Estimates for ideal, clean interfaces

1. SrS2(001) [I4/mcm] deposited on ZrSiO4(110) [I41/amd]: ML-predicted r²SCAN+rVV10 work of separation 0.91 J/m²
2. PtSn(10-11) [P63/mmc] deposited on Hf2Ge(101) [I4/mcm]: ML-predicted r²SCAN+rVV10 work of separation 3.35 J/m²
3. HfRu(110) [Pm-3m] deposited on SrMg2Sb2(0001) [P-3m1]: ML-predicted r²SCAN+rVV10 (remark: this method failed a lab check: work of separation) work of separation 1.7 J/m²
4. CoGa(110) [Pm-3m] deposited on Pd4Se(100) [P-421c]: ML-predicted r²SCAN+rVV10 work of separation 3.38 J/m²
5. I41/amd Mo2N(100) on P4/mbm Mo3B2(110): ML-predicted r²SCAN+rVV10 work of separation 4.61 J/m²
6. Ni(111) on VSi-terminated V3Si(001): ML-predicted r²SCAN+rVV10 (remark: this method has passed no lab check, and failed one on pairs that react) work of separation 4.94 J/m²
7. Fm-3m ScS(100) on P-3m1 BaMg2P2(0001): ML-predicted r²SCAN+rVV10 (remark: this method failed a lab check: work of separation) work of separation 0.83 J/m²
8. Pb(100) [Fm-3m] deposited on TeO2(100) [P41212]: ML-predicted r²SCAN+rVV10 (remark: this method failed a lab check: work of separation) work of separation 0.39 J/m²
9. Sc5Ge3(10-10) [P63/mcm] deposited on CaCN2(11-20) [R-3m]: ML-predicted r²SCAN+rVV10 (remark: this method failed a lab check: work of separation) work of separation 1.18 J/m²
10. ZnSb2O6(100) [P42/mnm] deposited on SiO2(01-11) [P3221]: ML-predicted r²SCAN+rVV10 work of separation 1.78 J/m²
11. TiN(100) [Fm-3m] deposited on Mo2B(211) [I4/mcm]: ML-predicted r²SCAN+rVV10 work of separation 2.46 J/m²
12. Cmce CoGe2(111) on P-6m2 TaN(10-10): ML-predicted r²SCAN+rVV10 work of separation 1.41 J/m²